1. ordered Zr0.8Hf0.2Ru (#123): ML-r2SCAN bulk elastic modulus 196 GPa
2. PdCu3/c-BN (001) interface: ML-r2SCAN areal energy density of the interface 4.7 J/m2
3. trigonal boria-type boron oxide (01−11) with a cobalt aluminide (110) overlayer: ML-r2SCAN+rVV10 with HSE06 band edges n-SBH 3.4 eV
4. GaZnTiZr (#8): ML-HSE06 predicted E_g 0.0 eV
5. ZrSn3 (I4/mmm): ML-r2SCAN intrinsic resistivity at 300 K 25 μΩ-cm
6. Pd2Li6H7 (#225): ML-r2SCAN free-carrier plasma frequency 4.4 eV
7. PdFe7 (#229): ML-r2SCAN (remark: without LO-TO splitting) highest-frequency Γ mode without LO–TO splitting 304 cm⁻¹
8. V2Sr2MgO8 (0001) (#166), from the bulk band edges: ML-r2SCAN ionization potential (IP) 5.3 eV
9. GaSb/In0.25Al0.75As0.875Sb0.125 on In0.375Ga0.625As(001): ML-HSE06 + SOC (remark: this method failed a lab check) E_v(GaSb) - E_v(In0.25Al0.75As0.875Sb0.125) 1.2 eV
10. potassium plumbate (#63): ML-HSE06+D3 predicted E_g 2.8 eV
11. Tl2Y5B8 (0001) (#166): ML-PBEsol E_vac − E_F 4.2 eV
12. iron tetraphosphide (#20): ML-r2SCAN static dielectric constant κ 23
13. anosovite-type tantalum(V) nitride, Mo on the Ta site: ML-r2SCAN with HSE06 band edges (remark: further charges may be stable) acceptor level (0/1-) above E_v 2.1 eV
14. Ta5SiO2 (#140): ML-r2SCAN predicted E_g 0.0 eV
15. Al2ZnFe (#123): ML-r2SCAN free-carrier plasma frequency 4.2 eV
16. scandium arsenide (100) [Fm-3m]/silicon (111) [Fd-3m]: ML-r2SCAN+rVV10 (remark: this method failed a lab check) ideal work of separation (W_sep) 1.7 J/m2